{"formula": "In0.125Ga0.875As0.8125Sb0.1875/InP on GaAs(001)", "xc": "ML-HSE06 + SOC", "remark": "this method failed a lab check", "valence-band offset (In0.125Ga0.875As0.8125Sb0.1875 minus InP) [eV]": 0.64}